compound  space group  theory  conduction band spin splitting parameter α_c [eV Å]
LaMg3P3  R-3  ML-r2SCAN + SOC  0.0000
Na2BeZn6S2O6  P-1  ML-r2SCAN + SOC  0.0000
C6H6N2O2S  P2_1/c  ML-r2SCAN + SOC  0.0000
K5NaCl6  C2/m  ML-r2SCAN + SOC  0.0000
Ba2O(SeO4)  C2/m  ML-r2SCAN + SOC  0.0000
SrAl2S4  Cccm  ML-r2SCAN + SOC  0.0000
C14H30Br8O4Pt  P-1  ML-r2SCAN + SOC  0.0000
ordered K1.5Rb4.5Al2PN3  Ibam  ML-r2SCAN + SOC  0.0000
PrNdSn2F14  P-31m  ML-r2SCAN + SOC  0.0000
K3Sr2PaS6  Pmm2  ML-r2SCAN + SOC  0.1037
BaGe2PN5  Pna2_1  ML-r2SCAN + SOC  0.0651
Ag2BiIO6  Fdd2  ML-r2SCAN + SOC  0.2774
BaNH  I4mm  ML-r2SCAN + SOC  0.1093
KAcW2O8  P1  ML-r2SCAN + SOC  0.1808
Li4PtHfO6  C2  ML-r2SCAN + SOC  0.1395
Pb2InBr5  P21/c  ML-r2SCAN + SOC  0.0000
K2B6H6  Fm-3m  ML-r2SCAN + SOC  0.0000
C15H12N6Cl3Zn  P-1  ML-r2SCAN + SOC  0.0000
Rb2B2Te7  P-42m  ML-r2SCAN + SOC  0.1502
Ba6Al2Sn4O17  P41212  ML-r2SCAN + SOC  0.0598
ErAuO2  R-3  ML-r2SCAN + SOC  0.0000
Cu2CdSnS4  I-42m  ML-r2SCAN + SOC  0.1868
SrCaB2O5  Pbca  ML-r2SCAN + SOC  0.0000
Na3GaS3  P2_1/c  ML-r2SCAN + SOC  0.0000
Tl3BeF5  I4/mcm  ML-r2SCAN + SOC  0.0000
BiHf3F15  P-1  ML-r2SCAN + SOC  0.0000
C8H15B9O2Ru  P2_1  ML-r2SCAN + SOC  0.0673
Cs2PO3  C2/m  ML-r2SCAN + SOC  0.0000
Rb8FeSb7S16  C2  ML-r2SCAN + SOC  0.1029
ZnF2  Pa-3  ML-r2SCAN + SOC  0.0000
Cd2(AsO4)F  C2/c  ML-r2SCAN + SOC  0.0000
Sb24H30N8O6S2  P-1  ML-r2SCAN + SOC  0.0000